* Ag4ZrRh [P2/m]: ML-r2SCAN+rVV10 plasma frequency 4.28 eV
* LaYGa2O6 [C2/m], (40-1) surface: ML-RPBE adsorption energy of OH by RPBE 1.14 eV
* AlRh2Ta3 [Pmc21]: ML-r²SCAN plasma frequency 2.61 eV
* (10-14)-oriented Fe3Mn4Ge6B3 surface [P63/mmc]: ML-r²SCAN surface energy 1.42 J/m2